Surrogate-model predictions

Task: estimate the estimated r2SCAN+rVV10 result for the cubic LaRu2(110)/tetragonal AlGaAs2(112) [zincblende (110)] interface (remark: this method failed a lab check: work of separation).
Answer: work of separation 2.34 J m⁻²

Task: estimate the estimated r2SCAN+rVV10 result for the tetragonal ZrS(001)/cubic NaCl(100) interface (remark: this method failed a lab check: work of separation).
Answer: work of separation 0.27 J m⁻²

Q: What does estimated r2SCAN+rVV10 give for the cubic YRh2(100)/rhombohedral HgIn(11-20) interface?
A: The work of separation is 2.86 J m⁻².

Task: estimate the estimated r2SCAN+rVV10 result for the cubic TmTl(110)/orthorhombic MgTe2O5(001) interface (remark: this method failed a lab check: work of separation).
Answer: work of separation 2.29 J m⁻²

Task: estimate the estimated r2SCAN+rVV10 result for the orthorhombic ScGe(111)/hexagonal NbSi2(0001) interface.
Answer: work of separation 2.58 J m⁻²

Task: estimate the estimated r2SCAN+rVV10 result for the hexagonal MoP(0001)/W(110) [Im-3m] interface.
Answer: work of separation 5.94 J m⁻²

Task: estimate the estimated r2SCAN+rVV10 result for the trigonal CaI2(0001)/cubic K2S(111) interface.
Answer: work of separation 0.14 J m⁻²

Q: What does estimated r2SCAN+rVV10 give for the hexagonal Zr(10-11)/cubic LaPd3(100) interface?
A: The work of separation is 4.37 J m⁻².

Q: What does estimated r2SCAN+rVV10 give for the hexagonal PbI2(0001) [4H polytype]/rhombohedral Bi2Te3(0001) interface?
A: The work of separation is 0.23 J m⁻².

Task: estimate the estimated r2SCAN+rVV10 result for the hexagonal Sc5Ge3(0001)/orthorhombic ZrTe5(010) interface.
Answer: work of separation 1.87 J m⁻²

Task: estimate the estimated r2SCAN+rVV10 result for the tetragonal V3S(110)/tetragonal BaTiO3(110) interface (remark: this method failed a lab check: work of separation).
Answer: work of separation 1.85 J m⁻²

Q: What does estimated r2SCAN+rVV10 give for P-3m1 PtSe2(0001) on I41md NbP(001)?
A: The work of separation is 2.36 J m⁻².

Task: estimate the estimated r2SCAN+rVV10 result for the orthorhombic Ti3B4(001)/cubic HfPdSn(100) interface (remark: this method failed a lab check: work of separation).
Answer: work of separation 2.73 J m⁻²

Task: estimate the estimated r2SCAN+rVV10 result for the cubic Mo3Ge(110)/cubic Fe(110) interface.
Answer: work of separation 4.81 J m⁻²

Q: What does estimated r2SCAN+rVV10 give for the orthorhombic YSi(001)/cubic PrMg2(111) interface?
A: The work of separation is 1.83 J m⁻².

Task: estimate the estimated r2SCAN+rVV10 result for the hexagonal Mg(0001)/cubic Rb2S(111) interface (remark: this method failed a lab check: work of separation).
Answer: work of separation 0.22 J m⁻²